## Sr3Sn2Te6 (space group R-3c), (01-12) surface
ML-r2SCAN results
E_vac − E_VBM: 4.72 eV

## Ir(111) on ZrN(110) (rock salt structure)
ML-r2SCAN+rVV10 results
remark: this method failed a lab check
separation work: 4.14 J m⁻²

## LiGa3Ge(101) surface (space group P4/mmm)
ML-r2SCAN results
γ_surf: 0.54 J m⁻²

## Mg2PdO4(110) surface (space group Cmmm), from the bulk band edges
ML-HSE06 results
E_vac − E_VBM: 5.17 eV

## CsHgBiTe3 (space group Cmc21)
ML-r2SCAN+rVV10 results
CBM effective mass: 0.193 mₑ

## MnBr2 bilayer
ML-r2SCAN+rVV10 results
remark: this method failed a lab check
work of adhesion (Wad): 0.195 J m⁻²

## PdAuSe2 (space group P3m1)
ML-HSE06 results
estimated band gap: 0.00 eV

## RbIn(CO3)2(21-34) surface (space group R-3)
ML-r2SCAN results
E_vac − E_VBM: 6.02 eV

## AlAs0.6875P0.3125/Al0.8125Ga0.1875As heterostructure on a (001) GaAs substrate
ML-HSE06 with spin–orbit coupling results
remark: this method failed a lab check
Ev(first layer) - Ev(second layer): -0.22 eV

## amorphous Al55In14Sb31
ML-r2SCAN+rVV10 results
remark: a learned potential made the glass
elastic modulus: 57 GPa

## Pm-3m SrHg(100) on P63/mmc MoTe2(0001)
ML-r2SCAN+rVV10 results
remark: this method failed a lab check
ideal work of separation (W_sep): 0.77 J m⁻²

## monolayer WSSe (S side down) on Rh(111)
ML-r2SCAN+rVV10 results
ideal work of separation (unrelaxed): 1.43 J m⁻²